ML-r²SCAN+rVV10 predicts that cubic Fe$_4$N(100) with a tetragonal CuAl$_2$(110) overlayer (remark: this method failed a lab check) has a work of separation W$_{sep}$ of 3.80 J/m2.

ML-r²SCAN+rVV10 gives Fm3̄m Rb₂Te(111) grown on Fm3̄m K₂PtCl₆(100) (remark: this method failed a lab check) a work of separation W$_{sep}$ of 0.23 J/m2.